# Approximate values from a learned model for known or invented materials

ML-DFT-r2SCAN run on CaB2O4 (calcium metaborate) (Pnma) finished: static permittivity = 7.1
ML-r²SCANh run on Y2Zn4Te3Se2S2 (P-1) finished: static permittivity = 11.9
ML-r²SCAN+rVV10 run on Ag2HgICl3 (Cm) finished: static permittivity = 9.5
ML-r²SCAN and r²SCAN+rVV10 run on Ca2ZnS5 (Amm2) finished: static permittivity = 10.6
ML-r²SCAN+U and HSE06 run on Mg8Mn3Ni3Bi8O29 (C2) finished: static permittivity = 25.2
ML-r²SCAN+U and HSE06 run on Y4Er2V2W4O21 (P-1) finished: static permittivity = 20.3
ML-r²SCAN+U and HSE06 run on CoF3 (cobalt trifluoride) (Fd-3m) finished: static permittivity = 5.80
ML-DFT-r2SCAN run on RbSn2(PO4)3 (R-3) finished: static permittivity = 7.0
ML-DFT-r2SCAN run on Hf(AsO4)F (C2/m) finished: static permittivity = 10.8
ML-DFT-r2SCAN run on InP3O9 (Cc) finished: static permittivity = 5.61
ML-DFT-HSE06 run on MgScAlO4 (R3m) finished: static permittivity = 11.7
ML-r²SCAN+U and HSE06 run on Li3Mo3P6Se14O7 (P-1) finished: static permittivity = 7.6
ML-DFT-r2SCAN run on LiScAuAl (F-43m) finished: static permittivity = 26.4
ML-DFT-r2SCAN run on RbCdAs (P213) finished: static permittivity = 15.1
ML-r²SCAN+U and HSE06 run on Mg2HfV2O6 (Pnma) finished: static permittivity = 12.1
ML-r²SCAN+U and HSE06 run on Cs2Ni3F8 (C2/m) finished: static permittivity = 5.25
ML-r²SCAN and r²SCAN+rVV10 run on ZrOF2 (zirconyl fluoride) (Pca21) finished: static permittivity = 14.2
ML-DFT-r2SCAN run on Ba2SiO4 (barium orthosilicate) (R-3) finished: static permittivity = 13.8
ML-DFT-r2SCAN run on Ca2CuO2Cl (R-3m) finished: static permittivity = 7.8
ML-DFT-r2SCAN run on LiBrF4 (I4/mcm) finished: static permittivity = 8.3
ML-DFT-r2SCAN run on La24O33(PO4)2 (P222) finished: static permittivity = 19.8
ML-r²SCAN and r²SCAN+rVV10 run on Ba2Ag2ZrSe5 (C2/m) finished: static permittivity = 37.7
ML-DFT-r2SCAN run on NaBO2 (I-42d) finished: static permittivity = 7.8
ML-DFT-r2SCAN run on CsKAl2Ge3O10 (P312) finished: static permittivity = 6.50